Estimates, from a fitted model

For each compound: ML-estimated volume resistivity [μΩ·cm]; ML-estimated enthalpy of formation ΔH_f [eV/atom]; ML-estimated melting point [kelvins]; ML-estimated volume modulus [GPa]; ML-estimated thermal conductivity λ [W/(m K)]
C4 Mo4 Ta1, 51 -0.27 2516 312 22.1
Cs0.9Ba0.1, 35.7 -0.09 343 2.28 10.2
Ir2Mn8S, 135 -0.32 1572 130 8.5
Bi2 Dy1, 56 -0.68 1338 59 14.4
C1 Ca2 Cr3, 131 -0.09 1606 85 6.3
Co2RhSi (Fm-3m), 27.5 -0.43 1496 247 32.8
K0.1045Rb0.8455Ni1.86Se2, 187 -0.63 1172 34.8 3.25
Fe4 Rh1 Sb12, 151 -0.15 1111 101 2.82
O11 Re3 Ru3, 88 -1.4 1783 277 12.1
Pt0.97Au0.03, 13.0 0.04 1928 287 58
Ni4B2.91In0.09, 44.2 -0.30 1430 217 20.1
Ba2 Cu4 Gd1 O8, 225 -1.9 1569 110 3.56
C1 Si1 V2, 33.6 -0.56 2180 211 32.9
ZrFeGeN (P4/nmm), 178 -0.9 1650 166 9.8
B2 Ga1 Mg2, 16.0 -0.20 1205 93 53
Pd1 Rh1 Ta1, 25.7 -0.50 2032 234 33.4